RhSi in contact with Cd2SeTe(001) by ML-r²SCAN with HSE06 band edges (remark: this method failed a lab check) → Schottky barrier to the conduction band 0.09 eV